Machine-learning estimates for materials that may not exist:

Ba8As5Te (#82)
functional: ML-r2SCAN+rVV10
plasma frequency ωp: 1.25 eV

CuNi2IrO6 (R3)
functional: ML-r2SCAN+U
plasma frequency ωp: 0.95 eV

Sc6Ge2B6TeRu15 (#11)
functional: ML-r2SCAN meta-GGA
plasma frequency ωp: 2.76 eV

LaCdAl (#12)
functional: ML-r2SCAN meta-GGA
plasma frequency ωp: 2.52 eV

NbPt3 (#139)
functional: ML-r2SCAN meta-GGA
plasma frequency ωp: 4.46 eV

CaY3Cu8 (#160)
functional: ML-r2SCAN meta-GGA
plasma frequency ωp: 3.75 eV

SrPt4Ti6 (#187)
functional: ML-r2SCAN meta-GGA
plasma frequency ωp: 2.36 eV

YMg4Zn2Au6 (#162)
functional: ML-r2SCAN meta-GGA
plasma frequency ωp: 5.47 eV

SrMnCuAs2 (#119)
functional: ML-r2SCAN meta-GGA
plasma frequency ωp: 3.03 eV

MgNb12CoPt2 (#139)
functional: ML-r2SCAN meta-GGA
plasma frequency ωp: 3.11 eV

TcFe2Co (#63)
functional: ML-r2SCAN meta-GGA
plasma frequency ωp: 3.08 eV

LaScZnGa (#1)
functional: ML-r2SCAN meta-GGA
plasma frequency ωp: 2.19 eV